ML-r2SCAN+rVV10 with HSE06 band edges gives the cubic ZrO2 (111)/rhombohedral BaNiF6 (11-20) heterointerface a conduction band step from BaNiF6 to ZrO2 of 3.62 eV.
ML-r2SCAN+rVV10 with HSE06 band edges predicts that the zircon-type HfSiO4 (100)/rhombohedral Bi2Te2S (0001) heterointerface has a conduction band step from Bi2Te2S to HfSiO4 of 3.44 eV.
ML-r2SCAN+rVV10 with HSE06 band edges predicts that P63/mmc InSe(0001) on Pbcn CaNb2O6(010), fit 2 has a conduction band step from CaNb2O6 to InSe of -1.38 eV.
ML-r2SCAN+rVV10 with HSE06 band edges predicts that P4/nmm LaCuOS(102) on I-42d AgGaS2(101) has a conduction band step from AgGaS2 to LaCuOS of 1.25 eV.
ML-r2SCAN+rVV10 with HSE06 band edges gives the ferroelectric orthorhombic ZrO2 (210)/orthorhombic RuP2 (101) heterointerface a conduction band step from RuP2 to ZrO2 of 1.28 eV.
ML-r2SCAN+rVV10 with HSE06 band edges predicts that the cubic Mg2Sn (110)/hexagonal CdS (10-10) heterointerface has a conduction band step from CdS to Mg2Sn of 0.11 eV.
ML-r2SCAN+rVV10 with HSE06 band edges predicts that P-3m1 MgBe2N2(10-11) on Pbcn CaNb2O6(010) has a conduction band step from CaNb2O6 to MgBe2N2 of 3.21 eV.
ML-r2SCAN+rVV10 with HSE06 band edges predicts that the hexagonal Si3N4 (10-10)/tetragonal Ca3BN3 (110) heterointerface has a conduction band step from Ca3BN3 to Si3N4 of 2.93 eV.